Estimates, from a fitted model

For each compound: ML-estimated fundamental band gap [eV]; ML-estimated bulk modulus K [GPa]; ML-estimated average volume per atom [Å³]; ML-estimated formation enthalpy per atom [eV/atom]; ML-estimated Debye temperature Θ_D [kelvin]
Al₂P₄Sr₃ | 2.0 56 24.9 -1.15 334
Cs₂Mg₀.₈Ba₀.₂Sn₃Te₈ (P2₁2₁2₁, No. 19) | 1.0 14.0 40.0 -0.64 126
Br₉LaSr₃ | 5.4 27.7 31.9 -2.41 177
CaS₃Sn | 1.8 57 22.3 -1.27 303
RbBS₁.₄Se₀.₆ | 3.1 14.8 27.3 -0.93 164
Cs₃La₀.₁Ce₀.₉F₆ | 4.1 25.1 24.8 -3.48 185
Sc₁.₉Rh₀.₁Si₂O₇ | 4.8 183 11.43 -3.44 704
AgCd₂InS₄ | 1.9 55 24.7 -0.64 209
Ba3Ge1.3Bi1.7Se8 | 1.3 37.0 29.8 -1.19 187
AsK₂O₈ReTa | 2.3 57 15.25 -2.20 316
AlO₉Ta₂Zn₂ (P1̄, No. 2) | 4.4 160 11.51 -2.80 432
NiC2(SSb)2 | 1.1 31.8 19.52 0.10 214
Bi₆Ca₄Cl₁₀H₂O₉ | 3.5 46.1 18.63 -1.86 220
Cs2SrSiS4 | 4.0 22.2 30.8 -1.65 172
LaCu2GeO4 | 2.3 108 13.33 -1.97 367
Y₃V₀.₂Al₄.₈O₁₂ | 3.9 183 10.82 -3.65 712
Ba₀.₃₆Eu₀.₆₄Mn₂As₂ | 0.64 48.1 22.8 -0.81 252
In4GaAgS8 | 2.0 54 23.2 -0.71 234
BaGe₃Rb₂S₈ | 3.2 20.7 27.5 -1.08 204
CuH₂C₂O₄ | 3.2 16.8 11.10 -0.88 275
I₃₁In₆PtRb₉ | 1.7 11.3 43.1 -1.01 104
PbTi₀.₀₀₅₅Te₀.₅₄₄₅Se₀.₃₅O₀.₁ | 0.34 44.8 30.2 -0.45 164
Ca₁.₉₅CdCu₀.₀₅TeO₆ | 3.5 138 12.70 -2.25 439
Ge₂O₅Se | 4.2 57 13.39 -1.50 367